Surrogate-model predictions

According to ML-r2SCAN+rVV10, a tetragonal WSi2(101)/hexagonal BN(0001) stack (remark: this method failed a lab check: work of separation) has a separation work of 0.37 J/m².

According to ML-r2SCAN+rVV10, a bcc Cs(100)/cubic NaBr(100) stack (remark: this method failed a lab check: work of separation) has a separation work of 0.25 J/m².

At the ML-r2SCAN+rVV10 level, Ru(0001) on top of RuO2(100) (remark: this method has passed no lab check, and failed one on pairs that react) shows an ideal work of separation (W_sep) of 2.94 J/m².

At the ML-r2SCAN+rVV10 level, Fm-3m Li2Te(110) on Pnma La2TiO5(001) shows a separation work of 0.85 J/m².

At the ML-r2SCAN+rVV10 level, an orthorhombic Nb2C(100)/cubic BaS(100) stack (remark: this method failed a lab check: work of separation) shows a separation work of 1.25 J/m².

According to ML-r2SCAN+rVV10, a cubic NiMnSb(100)/tetragonal Nb4N5(001) stack has a separation work of 2.47 J/m².

According to ML-r2SCAN+rVV10, Fm-3m Pd(111) on I4/m Ti5Se4(100) has a separation work of 2.3 J/m².

According to ML-r2SCAN+rVV10, an orthorhombic P(010)/cubic ZnSe(110) stack has a separation work of 0.23 J/m².

At the ML-r2SCAN+rVV10 level, an orthorhombic PdGe(011)/monoclinic Ga2S3(010) stack (remark: this method failed a lab check: work of separation) shows a separation work of 0.74 J/m².

According to ML-r2SCAN+rVV10, a cubic Cu3Au(111)/bct In(101) stack has a separation work of 1.84 J/m².

According to ML-r2SCAN+rVV10, a trigonal HfS2(0001)/tetragonal Ca4As2O(001) stack has a separation work of 0.57 J/m².

At the ML-r2SCAN+rVV10 level, Fm-3m Ac(110) on Fd-3m Ge(111) (remark: this method failed a lab check: work of separation) shows a separation work of 2.09 J/m².

According to ML-r2SCAN+rVV10, Fm-3m ZrN(100) on I4/mmm Ca4P2O(001) (remark: this method failed a lab check: work of separation) has a separation work of 0.91 J/m².

According to ML-r2SCAN+rVV10, a CrSi2-type NbGe2(10-10)/bct In(001) stack has a separation work of 1.81 J/m².